| Crystal | Symmetry | System | Theory | Remark | Result |
|---|---|---|---|---|---|
| MgTe | P3221 | F on Te's site, in the growth that favours it most | ML-r²SCAN+rVV10 with HSE06 band edges | further charges may be stable | defect formation energy E^f for a mid-gap Fermi level 1.34 eV |
| Ba₂SrTeO₆ | Fm3̄m, no. 225 | - | ML-DFT (r2SCAN) | - | effective mass of a hole (m*_h) 2.79 mₑ |
| RbGaTe2 | I4/mcm | - | ML-DFT (r2SCAN) | - | G 12.5 GPa |
| junction between ZnₓCd₁₋ₓSe (x = 0.875) and ZnₓMg₁₋ₓSe (x = 0.5625) on GaP(001) | - | - | ML-HSE06 + SOC | this method failed a lab check | valence band step from the second layer to the first layer 0.37 eV |
| Fe₃Si/AlN(0001̄) metal-semiconductor junction | - | - | ML-r²SCAN with HSE06 band edges | this method failed a lab check | φ_Bn 2.38 eV |
| amorphous MgO-ZrO₂-Ta₂O₅ (molar ratio 70.2:23.4:6.4) | - | - | ML-r²SCAN+rVV10 | a learned potential made the glass | density (d) 4.69 g/cm3 |
| CaSc₃Rh₄ | R3̄m, no. 166 | - | ML-DFT (r2SCAN) | - | plasma energy ħω_p 5.03 eV |
| SrMnO₂ | Fd3̄m, no. 227 | - | ML-r²SCAN+U | - | effective mass of a hole (m*_h) 3.9 mₑ |